Estimates from a network trained on simulations for real and hypothetical materials (not calculations).

When hexagonal Hf₂₁Ti₄Si₇C₆ (P6̄2m, hexagonal) is calculated with ML-DFT (r2SCAN), the intrinsic resistivity at 300 K is 72 uOhm cm.

When tetragonal Y₂CrB₂ (P4/mbm, tetragonal) is calculated with ML-PBEsol + spin-orbit coupling, the intrinsic resistivity at 300 K is 95 uOhm cm.

When orthorhombic CaNiC₂ (Amm2, orthorhombic) is calculated with ML-DFT (r2SCAN), the intrinsic resistivity at 300 K is 67 uOhm cm.

When orthorhombic BaZr₂ (Imma, orthorhombic) is calculated with ML-DFT (r2SCAN), the intrinsic resistivity at 300 K is 117 uOhm cm.